ML-r2SCAN with HSE06 band edges gives a missing terbium atom in Er₂TbO₄Br (space group P4/mmm) (in the growth regime where the defect forms most readily) (remark: further charges may be stable) a formation energy with Fermi level in mid gap of 2.7 eV.